{"formula": "NCo2Ir6(0001) slab", "sg": "P6/mmm", "xc": "ML-r2SCAN meta-GGA", "workfunction [eV]": 5.72}
{"formula": "SrMn2P2O8", "sg": "Amm2", "xc": "ML-r2SCAN+U", "effective mass of holes [m₀]": 8.3}
{"formula": "RhMn5", "sg": "Cmmm", "xc": "ML-r2SCAN meta-GGA", "formation energy from the elements [eV per atom]": -0.20}
{"formula": "LaCa2N", "sg": "P4/nmm", "xc": "ML-r2SCAN meta-GGA", "G [GPa]": 20.2}
{"formula": "Pnma Co2Si(001) on F-43m YNiSb(110), fit 2", "xc": "ML-r2SCAN+rVV10 with HSE06 band edges", "remark": "this method failed a lab check", "ΦBn [eV]": 0.16}
{"formula": "PdSc2Ge8(112) slab", "sg": "P4/mmm", "xc": "ML-DFT-LDA", "workfunction [eV]": 4.48}
{"formula": "V/α-Ga2O3 (0001) stack", "xc": "ML-r2SCAN meta-GGA", "interface energy per unit area [J/m^2]": -3.02}
{"formula": "MnCrF5", "sg": "C2/c", "case": "at 300 K", "xc": "ML-r2SCAN+U", "isotope-pure lattice thermal conductivity (LTC) [W/(m·K)]": 2.12}
{"formula": "Ag2CdGeTe3S", "sg": "Cm", "case": "Te vacancy, in the growth that favours it most", "xc": "ML-r2SCAN+rVV10 with HSE06 band edges", "remark": "further charges may be stable", "formation energy for EF in the middle of the band gap [eV]": 1.60}
{"formula": "VTaSm5O12", "sg": "C2", "case": "300 K", "xc": "ML-r2SCAN+U", "isotope-pure lattice thermal conductivity (LTC) [W/(m·K)]": 3.7}
{"formula": "Sr2Ti3In6Ga2Cu5", "sg": "R3", "xc": "ML-r2SCAN meta-GGA", "formation energy from the elements [eV per atom]": -0.26}
{"formula": "a-Si23As34Sb16Se27", "xc": "ML-HSE06 hybrid DFT", "remark": "a learned potential made the glass", "estimated gap without tail states [eV]": 1.76}
{"formula": "HfLi2GeO5", "sg": "P4/nmm", "xc": "ML-r2SCAN meta-GGA", "clamped-ion dielectric permittivity ε(∞)": 3.36}
{"formula": "Li6Te3PdSe7S4", "sg": "Cmc21", "xc": "ML-r2SCAN+rVV10", "average electron effective mass [m₀]": 0.63}
{"formula": "Ir2In9", "sg": "P21/c", "xc": "ML-r2SCAN meta-GGA", "bulk modulus B [GPa]": 80}
{"formula": "SnCd2GeP4(010) slab", "sg": "Pmn21", "xc": "an ML model of the study of adsorption in HSE06+D4 (starting from r2SCAN's structures)", "HSE06-D4 Ead of H [eV]": 0.32}
{"formula": "PtBaO2", "sg": "R-3m", "xc": "ML-r2SCAN meta-GGA", "remark": "without LO-TO splitting", "ω_max(Γ) [1/cm]": 640}
{"formula": "Pt3Ti6Ta(10-11) slab", "sg": "P-6m2", "xc": "ML-BEEF-vdW, on RPBE's structures", "adsorption energy ΔE_N calculated with the BEEF-vdW functional [eV]": -2.86}
{"formula": "C2/m As2Te3(100) on P63/mmc BaAgSb(10-10)", "xc": "ML-r2SCAN+rVV10", "remark": "this method failed a lab check", "work of separation per unit area [J/m^2]": 0.41}
{"formula": "Mo3AgThKO12(20-1) slab", "sg": "C2", "xc": "ML-r2SCAN meta-GGA", "ionization potential (IP) [eV]": 6.42}
{"formula": "Al0.25In0.75Sb/Al0.125In0.875As interface grown on GaSb(001)", "xc": "ML-HSE06 + SOC", "remark": "this method failed a lab check", "CBO (In0.875Al0.125As − In0.75Al0.25Sb) [eV]": -0.89}
{"formula": "TiAg2Na2Se4", "sg": "P42/mcm", "xc": "ML-r2SCAN+rVV10", "estimated band-gap energy [eV]": 1.44}
{"formula": "Ca3SbAs2(11-22) slab", "sg": "P-62m", "xc": "ML-r2SCAN+rVV10", "workfunction [eV]": 3.56}
{"formula": "film of CuPd (110) on YF3 (010)", "xc": "ML-r2SCAN+rVV10 with HSE06 band edges", "ΦBn [eV]": 4.15}
{"formula": "RuMn2HfO8", "sg": "R-3m", "case": "point defect V_Mn", "xc": "ML-HSE06 hybrid DFT", "remark": "further charges may be stable", "(+/0) level relative to the valence band maximum [eV]": 0.56}
{"formula": "1L SnO/Pt (110)", "xc": "ML-r2SCAN+rVV10 with HSE06 band edges", "remark": "this method failed a lab check", "ΦBn [eV]": 2.16}
{"formula": "a-(SnO2)0.756(Ga2O3)0.163(SiO2)0.081", "xc": "ML-r2SCAN meta-GGA", "remark": "a learned potential made the glass", "DC dielectric constant": 13.2}
{"formula": "NiV2P4O14", "sg": "P-1", "xc": "ML-HSE06 hybrid DFT", "estimated band-gap energy [eV]": 2.87}
{"formula": "TiCr2/ZnS (001) stack", "xc": "ML-r2SCAN meta-GGA", "interface energy per unit area [J/m^2]": 0.22}
{"formula": "Pb3P2", "sg": "R-3m", "xc": "ML-r2SCAN, from the Fermi surface", "average plasma frequency ωp [eV]": 2.63}
{"formula": "TaSr3LiO6", "sg": "R-3c", "xc": "ML-r2SCAN meta-GGA", "clamped-ion dielectric permittivity ε(∞)": 3.67}
{"formula": "amorphous Ge4Te80Se16", "xc": "ML-r2SCAN+rVV10", "remark": "a learned potential made the glass", "modulus of elasticity [GPa]": 18.2}